Estimated by a model fitted to DFT

CaMg2Bi2(0001) (P-3m1) on LiZnP(110) (F-43m) by ML-r2SCAN+rVV10 -> W_sep 0.94 J/m²
Ta2Si(211) (I4/mcm) on PdCoO2(0001) (R-3m) by ML-r2SCAN+rVV10 -> W_sep 5.67 J/m²
Mg2Ge(111) (Fm-3m) on PbI2(0001) (P6_3mc) by ML-r2SCAN+rVV10 -> W_sep 0.33 J/m²
Pm-3m Ti3AlN(110) on F-43m AlAs(100) by ML-r2SCAN+rVV10 (remark: this method failed a lab check: work of separation) -> W_sep 3.34 J/m²
Cu(001) on a LaPO4(001) substrate by ML-r2SCAN+rVV10 (remark: this method failed a lab check: a work of adhesion's change between two substrates) -> W_sep 0.79 J/m²
Ni(111) on a BaF2(110) substrate by ML-r2SCAN+rVV10 (remark: this method failed a lab check: a work of adhesion's change between two substrates) -> W_sep 0.51 J/m²
Ca3WO6(010) (P2_1/c) on K2O(110) (Fm-3m) by ML-r2SCAN+rVV10 -> W_sep 1.27 J/m²
KNO3(11-20) (R3m) on BeSe(110) (F-43m) by ML-r2SCAN+rVV10 -> W_sep 0.48 J/m²
CoAl(110) on IrO2(110) (rutile structure) by ML-r2SCAN+rVV10 (remark: this method has passed no lab check, and failed one on pairs that react) -> W_sep 3.18 J/m²
Rh(001) on a SrHfO3(001) substrate by ML-r2SCAN+rVV10 (remark: this method failed a lab check: a work of adhesion's change between two substrates) -> W_sep 1.69 J/m²
CuAu(101) on a SrMoO4(112) substrate by ML-r2SCAN+rVV10 (remark: this method failed a lab check: a work of adhesion's change between two substrates) -> W_sep 0.68 J/m²
Pt(110) (Fm-3m) on Na2Te(110) (Fm-3m) by ML-r2SCAN+rVV10 (remark: this method failed a lab check: work of separation) -> W_sep 1.74 J/m²